Machine-learning estimates, not calculations

| formula | method | remark | work of separation [J/m²] |
|---|---|---|---|
| CuInSe<sub>2</sub>(101) (I-42d)/MgSb<sub>2</sub>O<sub>6</sub>(101) (P4<sub>2</sub>/mnm) | ML-predicted r²SCAN+rVV10 | - | 0.73 |
| Bi(01-12) (R-3m)/BeO(11-20) (P6<sub>3</sub>mc) | ML-predicted r²SCAN+rVV10 | this method failed a lab check: work of separation | 0.33 |
| SrMg<sub>2</sub>Sb<sub>2</sub>(0001) (P-3m1)/BaAl<sub>2</sub>O<sub>4</sub>(0001) (P6<sub>3</sub>22) | ML-predicted r²SCAN+rVV10 | - | 1.56 |
| Cs<sub>2</sub>TeBr<sub>6</sub>(100) (Fm-3m)/PdS<sub>2</sub>(001) (Pbca) | ML-predicted r²SCAN+rVV10 | - | 0.19 |
| Tc(10-11) (P6<sub>3</sub>/mmc)/CuAlS<sub>2</sub>(101) (I-42d) | ML-predicted r²SCAN+rVV10 | this method failed a lab check: work of separation | 2.3 |
| LaPt<sub>2</sub>(111) (Fd-3m)/Pt(110) (Fm-3m) | ML-predicted r²SCAN+rVV10 | - | 4.64 |
| Co(10-11) (P6<sub>3</sub>/mmc)/Cr<sub>2</sub>AlC(0001) (P6<sub>3</sub>/mmc) | ML-predicted r²SCAN+rVV10 | - | 5.28 |
| SrSn(111) (Cmcm)/SnSe<sub>2</sub>(0001) (P-3m1) | ML-predicted r²SCAN+rVV10 | this method failed a lab check: work of separation | 1.11 |
| P6/mmm TaB2(10-11) on I4/mcm Ta2Ni(110) | ML-predicted r²SCAN+rVV10 | - | 4.91 |
| TaAs(103) (I4<sub>1</sub>md)/YbSi<sub>2</sub>(10-11) (P6/mmm) | ML-predicted r²SCAN+rVV10 | - | 1.49 |
| Fe(110) (Im-3m)/Mn<sub>2</sub>Au(001) (I4/mmm) | ML-predicted r²SCAN+rVV10 | - | 4.13 |
| FePd(001) (P4/mmm)/WSi<sub>2</sub>(001) (I4/mmm) | ML-predicted r²SCAN+rVV10 | - | 4.31 |
| PdHg(101) (P4/mmm)/Si<sub>2</sub>N<sub>2</sub>O(110) (Cmc2<sub>1</sub>) | ML-predicted r²SCAN+rVV10 | this method failed a lab check: work of separation | 1.28 |
| LiPd(0001) (P-6m2)/Be(0001) (P6<sub>3</sub>/mmc) | ML-predicted r²SCAN+rVV10 | - | 3.29 |
| NaErS<sub>2</sub>(10-14) (R-3m)/Bi<sub>2</sub>TeO<sub>5</sub>(100) (Aem2) | ML-predicted r²SCAN+rVV10 | - | 0.65 |
| MoP<sub>2</sub>(010) (Cmc2<sub>1</sub>)/NaF(100) (Fm-3m) | ML-predicted r²SCAN+rVV10 | this method failed a lab check: work of separation | 0.24 |